Surrogate-model predictions

Calculations on diffusion of interstitial selenium in gallium sesquioxide (space group C2/m, #12) (β-phase, 2+ charge state) with surrogate r²SCAN yield a migration barrier of 0.6 eV.

Calculations on P migration by the interstitial mechanism in TiO2 (space group P42/mnm) (rutile, charge -1) with surrogate r²SCAN yield a migration barrier of 1.34 eV.

With estimated HSE, we obtain for the beryllium–iron complex (Be(Al)–Fe(Al)) in sapphire (aluminum(III) oxide) an E_bind (> 0 is attractive) for (Be(Al)-Fe(Al))⁺² formed from Be(Al)⁺¹ + Fe(Al)⁺¹ of 0.25 eV.

Calculations on the lutetium–molybdenum complex (Lu(Hf)–Mo(Hf)) in ferroelectric orthorhombic hafnium(IV) oxide with estimated HSE (remark: shallow levels aren't counted) yield an E(+1/0) - E_VBM of 2.89 eV.